Approximate values from a learned model for materials that may not exist

At the ML-r2SCAN level, CrMnF5 in C2/c, No. 15 shows an energy offset ΔE to the next same-spin valence band of 0.296 eV.
According to ML-r2SCAN with HSE06 band edges, Ge vacancy in AuGeN in P63mc (in the growth that favours it most) (remark: further charges may be stable) has a defect formation energy of the -1 charge state for EF at the valence band edge of 5.04 eV.
At the ML-r2SCAN level, Hf9Th2NiC8 in R3m, No. 160 shows a R(450 nm) of 39.5 %.
According to ML-r2SCAN+U and HSE06, Ce2NI3 in Ibam, No. 72 has an intensity of the strongest infrared line of 1859 km/mol.
At the ML-r2SCAN+rVV10 level, C20H15BrO3 in P-1 shows an energy offset of the second conduction band from the first of 0.04 eV.
According to ML-r2SCAN, LiZr5Sc3Ge11 in Imm2, No. 44 has an avg. Im ε_inter for λ from 800 to 2500 nm of 33.1.
At the ML-r2SCAN+U+rVV10 level, TlAgSiCl6 in C2 shows a hole eff. mass (c direction) of 4.7 m₀.
According to ML-r2SCAN+U, BiRh2InO6 in R3 has a hole DOS effective mass of 6.2 m₀.